Estimates for ideal, clean interfaces

- Pm-3m HfRu(110) on P-3m1 SrMg2As2(10-11): surrogate r²SCAN+rVV10 (remark: this method failed a lab check: work of separation) work of interfacial separation 1.38 J/m2
- Co2MnSi (211) deposited on In4Sn3O12 (001): surrogate r²SCAN+rVV10 (remark: this method failed a lab check: work of separation) work of interfacial separation 2.26 J/m2
- Nb (110) deposited on ThSiO4 (110): surrogate r²SCAN+rVV10 (remark: this method failed a lab check: work of separation) work of interfacial separation 1.73 J/m2
- tetragonal MoO2 (100) deposited on Bi2OS2 (001): surrogate r²SCAN+rVV10 (remark: this method failed a lab check: work of separation) work of interfacial separation 0.39 J/m2
- Dy2O2Te (103) deposited on CaMg2As2 (0001): surrogate r²SCAN+rVV10 work of interfacial separation 0.88 J/m2
- ZrPtGe (001) deposited on Ca2SnO4 (010): surrogate r²SCAN+rVV10 (remark: this method failed a lab check: work of separation) work of interfacial separation 1.87 J/m2
- Fm-3m Pt(111) on Pm-3m NbIr3(100): surrogate r²SCAN+rVV10 work of interfacial separation 5.67 J/m2
- CoSi (110) with a Mg (0001) overlayer: surrogate r²SCAN+rVV10 (remark: this method has passed no lab check, and failed one on pairs that react) work of separation (WoS) 2.03 J/m2